Estimates, from a fitted model

Table. ML-estimated band gap [eV].
Sb2Se2.94S0.06 is 1.15
CoAgGe4O4N4 is 2.56
Li2In2SiO6 is 4.64
Ge0.25Sn2.75N4 is 1.82
Mn0.68Fe0.32CO3 is 3.77
NaGe1.5Si0.5Se4 is 2.25
EuBeWS4 is 1.54
Y1.94In0.06O3 is 5.74
Gd4I2O5 is 4.69
Ga0.832In0.168As0.14Sb0.86 (#216) is 0.56
Ba0.97Ca0.03Se is 3.46
CaNNa is 1.78
Cr2As3P3S12 is 1.48
CaPr2MnS5 is 1.81
PrTl2Br5 is 3.30
Ca3RbSr15FeS20 is 2.87